formula  symmetry  theory  remark  top optical phonon [cm⁻¹]
AgGa  Pm-3m  ML-r2SCAN meta-GGA  without LO-TO splitting  148